Surrogate-model predictions

surrogate HSE06 predicts that the nearest-neighbour configuration of a single Na atom replacing Si and the Te_O substitutional defect in α-quartz SiO2 (remark: shallow levels aren't counted) has a +3/+2 level below the conduction band minimum of 6.57 eV.
estimated r2SCAN gives interstitial Fe diffusion in C (Fd-3m) (diamond-cubic, charge 0) a migration barrier of 1.25 eV.
ML-estimated HSE06 gives Ag on Ga's site next to Fe on Ga's site in wurtzite GaN a binding energy at E_F = mid-gap of 0.31 eV.
ML-predicted HSE06 gives the first-neighbour pair formed by one F atom in an interstitial position and one La atom in place of a host Hf atom in m-HfO2 an association energy for La_Hf(-1) + F_i(-1) → La_Hf–F_i(-2) of 0.43 eV.
estimated HSE06 gives the first-neighbour pair formed by the Ti_Si substitutional defect and O substituting for Si in 4H-SiC (P63mc) a complex binding energy with E_F at mid-gap of 0.69 eV.
estimated HSE06 gives the Na_Zn-Sr_Ga pair in crystalline InGaZnO4, with Ga and Zn ordered in rows an energy gain upon Na_Zn(-1) + Sr_Ga(+1) → Na_Zn–Sr_Ga(0) of 0.6 eV.
ML-predicted HSE06 predicts that a complex of N on the O sublattice and B at a site normally held by Al at nearest-neighbour separation in θ-Al2O3 has a defect-pair binding energy for B_Al(0) + N_O(-1) → B_Al–N_O(-1) of 0.27 eV.
ML-predicted HSE06 predicts that Mn substituting for Al paired with Mn at a site normally held by Al at nearest-neighbour distance in wurtzite AlN has a binding energy in the neutral charge state of 0.52 eV.
estimated HSE06 predicts that the nearest-neighbour configuration of one Ga atom in place of a host Mg atom and one Sn atom in place of a host Mg atom in B1 MgO has a charge-conserving binding energy for Ga_Mg(+1) + Sn_Mg(0) → Ga_Mg–Sn_Mg(+1) of 0.21 eV.
ML-estimated r2SCAN gives Ag migration by the vacancy mechanism in Ge (Fd-3m) (diamond-cubic, on Ge's site, paired with a vacancy of Ge, charge +2) a migration barrier of 1.04 eV.
ML-predicted r2SCAN predicts that diffusing Co interstitials, q = +1 in GeO2 (α-quartz) has a migration barrier of 0.3 eV.
ML-HSE06 gives Zr on Hf's site next to a vacancy of O in HfZrO4 (Pc) (an ordered alloy) a binding energy (positive if they attract) (between neutral defects) of 0.09 eV.